La$_2$NiRhZn (Imm2) by ML-DFT-r2SCAN -> crystal binding energy relative to isolated atoms 4.4 eV per atom
Y$_6$InAs$_2$Se$_3$ (C2/m) by ML-r2SCAN+rVV10 -> crystal binding energy relative to isolated atoms 5.3 eV per atom
Nb$_2$V$_2$HSe$_8$ (P6$_3$/mmc) by ML-r2SCAN+rVV10 -> crystal binding energy relative to isolated atoms 4.5 eV per atom
MgAg$_5$ (Cmmm) by ML-DFT-r2SCAN -> crystal binding energy relative to isolated atoms 2.7 eV per atom
BaRh$_4$Te$_8$ (C2/m) by ML-r2SCAN+rVV10 -> crystal binding energy relative to isolated atoms 4.2 eV per atom
Dy2Mo3O12 (C2) by ML-DFT-r2SCAN -> crystal binding energy relative to isolated atoms 6.2 eV per atom
Ti$_3$V$_4$Zn$_2$Ir$_3$ (P4/mmm) by ML-DFT-r2SCAN -> crystal binding energy relative to isolated atoms 5.3 eV per atom
AcSb (Fm-3m) by ML-DFT-r2SCAN -> crystal binding energy relative to isolated atoms 4.5 eV per atom
U$_6$Bi$_5$ (Ibam) by ML-DFT-r2SCAN -> crystal binding energy relative to isolated atoms 4.3 eV per atom
Y$_3$Rh$_7$As$_4$ (C2/m) by ML-DFT-r2SCAN -> crystal binding energy relative to isolated atoms 5.4 eV per atom
Ti5Al4Cu2Rh2 (P-62m) by ML-DFT-r2SCAN -> crystal binding energy relative to isolated atoms 4.9 eV per atom
CrAg$_4$F$_6$ (P-1) by ML-DFT-r2SCAN -> crystal binding energy relative to isolated atoms 3.5 eV per atom
SrPtH$_4$ (P4$_2$/n) by ML-DFT-r2SCAN -> crystal binding energy relative to isolated atoms 3.5 eV per atom
Gd$_2$SnGe$_2$ (P4/mbm) by ML-DFT-r2SCAN -> crystal binding energy relative to isolated atoms 4.6 eV per atom
FeCoPd (Imma) by ML-DFT-r2SCAN -> crystal binding energy relative to isolated atoms 4.5 eV per atom
Ca$_4$Tl$_2$N (I4$_1$/amd) by ML-DFT-r2SCAN -> crystal binding energy relative to isolated atoms 3.2 eV per atom
Sc$_6$As$_2$Se$_3$ (C2/m) by ML-DFT-r2SCAN -> crystal binding energy relative to isolated atoms 5.0 eV per atom
B1 Ba3 F1 H1 N1 O3 (Pnma) by ML-r2SCAN+rVV10 -> crystal binding energy relative to isolated atoms 5.6 eV per atom
MnIr$_2$Sn$_3$ (P-6m2) by ML-DFT-r2SCAN -> crystal binding energy relative to isolated atoms 4.8 eV per atom
Pd$_{15}$BBi$_4$ (P4/mmm) by ML-DFT-r2SCAN -> crystal binding energy relative to isolated atoms 4.1 eV per atom
Sr$_2$IrGaO$_6$ (Fm-3m) by ML-DFT-r2SCAN -> crystal binding energy relative to isolated atoms 5.2 eV per atom
BaSr$_4$Ti$_8$Sn$_3$O$_{24}$ (Pmm2) by ML-DFT-r2SCAN -> crystal binding energy relative to isolated atoms 6.2 eV per atom
C$_7$H$_8$CoN$_4$Ga$_2$ (P-1) by ML-r2SCAN+rVV10 -> crystal binding energy relative to isolated atoms 4.7 eV per atom
Zr$_2$PaSb$_3$O$_{12}$ (P2/c) by ML-DFT-r2SCAN -> crystal binding energy relative to isolated atoms 6.0 eV per atom
SnMgPt$_2$Al (I-4m2) by ML-DFT-r2SCAN -> crystal binding energy relative to isolated atoms 4.8 eV per atom
LaNi5Ge2 (Immm) by ML-DFT-r2SCAN -> crystal binding energy relative to isolated atoms 4.8 eV per atom
Fr2IBr (R-3m) by ML-r2SCAN+rVV10 -> crystal binding energy relative to isolated atoms 3.0 eV per atom
InCd$_4$O(AlO$_3$)$_3$ (Cm) by ML-r2SCAN+rVV10 -> crystal binding energy relative to isolated atoms 4.8 eV per atom
Mg11TcGe24 (C222) by ML-DFT-r2SCAN -> crystal binding energy relative to isolated atoms 3.3 eV per atom
KHfYO4 (Pna21) by ML-r2SCAN+rVV10 -> crystal binding energy relative to isolated atoms 6.7 eV per atom
SiAs4Se8 (P-4) by ML-r2SCAN+rVV10 -> crystal binding energy relative to isolated atoms 3.2 eV per atom
KSn$_2$Te$_3$ (P-3m1) by ML-DFT-r2SCAN -> crystal binding energy relative to isolated atoms 2.9 eV per atom